# A fitted model's guesses for possibly hypothetical materials (not first-principles results)

| Compound | Symmetry | Case | Theory | Remark | Result |
|---|---|---|---|---|---|
| AlCuIrNi | F-43m, no. 216 | - | ML-r²SCAN | - | bulk resistivity at room temperature 6.1 μΩ cm |
| Ni11Sn5 | Pm-3m, no. 221 | nickel–tin anti-site defect pair, charge: 0 | ML-r²SCAN | - | swap energy ΔE_swap for two nearby atoms 1.56 eV |
| Mg2Cu7(AsO4)6 | P-1 | - | ML-HSE06 | - | estimated band gap E_g 3.76 eV |
| BaI4Sr | P2/m, no. 10 | (001) face, from the bulk band edges | ML-HSE06 | - | ionization potential (IP) 7.14 eV |
| InSr | R-3m, no. 166 | - | ML-r²SCAN+rVV10 | - | estimated band gap E_g 0.00 eV |
| Ca2LuO8Sr3 | P1, no. 1 | - | ML-r²SCAN+U | - | hole eff. mass 5.7 m_e |
| Al2B2F2O6Sn | I41/amd, no. 141 | substitutional antimony impurity at the tin site (Sb_Sn) | ML-r²SCAN with HSE06 band edges | further charges may be stable | charge-state transition level (+1/0) referenced to the VBM 3.38 eV |
| AlGa2LaPd4 | R-3m, no. 166 | (11-20) face | ML-r²SCAN | - | work function Φ 4.10 eV |
| Cu10MgY | R3m, no. 160 | (0001) face | ML-r²SCAN | - | surface energy 1.45 J m⁻² |
| Sb3Ru on an a-ZrO2 substrate, with 7 interfacial O atoms per nm² | - | - | ML-r²SCAN | a learned potential made the glass; this method failed a lab check | effective work function 5.15 eV |
| Ca2Cd2HgSe6Zn | Pmc21, no. 26 | - | ML-r²SCAN and r²SCAN+rVV10 | - | clamped-ion dielectric permittivity ε(∞) 6.09 |
| TlOH·H2O | C2/m | (110) surface | ML-r²SCAN+rVV10 | - | ionization potential (IP) 5.42 eV |
| Ag (111)/BaO-terminated BaZrO3 (001) stack | - | - | ML-r²SCAN+rVV10 | this method failed a lab check | work of separation 0.62 J m⁻² |
| hexagonal BaAgSb (10-10) covered by cubic RhSi (110) | - | - | ML-r²SCAN+rVV10 | this method failed a lab check | work of separation 1.20 J m⁻² |
| AgMn3Te4Tl | Ima2, no. 46 | - | ML-r²SCAN+rVV10 | - | hole eff. mass 1.47 m_e |
| La2Nb6Co3Te15S2 | P-62m | - | ML-r²SCAN+rVV10 | - | estimated band gap E_g 0.00 eV |